Estimated by a model fitted to DFT

Calculations on the Os(0001) [P6₃/mmc]/VIr₃(100) [Pm-3m] interface with surrogate r2SCAN+rVV10 yield a work of separation (WoS) of 6.3 J/m².
Calculations on Im-3m W(100) on C2/m HgCdO2(100) with surrogate r2SCAN+rVV10 (remark: this method failed a lab check: work of separation) yield a work of separation (WoS) of 3.5 J/m².
Calculations on the FePt(100) [P4/mmm]/Pt(111) [Fm-3m] interface with surrogate r2SCAN+rVV10 yield a work of separation (WoS) of 4.6 J/m².
Calculations on the ScB₁₂(111) [Fm-3m]/Ga₂O₃(10-11) [R-3c] interface with surrogate r2SCAN+rVV10 (remark: this method failed a lab check: work of separation) yield a work of separation (WoS) of 3.2 J/m².
With surrogate r2SCAN+rVV10, we obtain for Im-3m Na(100) on P-3m1 La2O2S(01-11) (remark: this method failed a lab check: work of separation) a work of separation (WoS) of 0.4 J/m².
With surrogate r2SCAN+rVV10, we obtain for P-3m1 HfSe2(0001) on Fm-3m CaF2(111) a work of separation (WoS) of 0.3 J/m².
Calculations on the NbN(100) [Fm-3m]/LaMg₂(111) [Fd-3m] interface with surrogate r2SCAN+rVV10 yield a work of separation (WoS) of 2 J/m².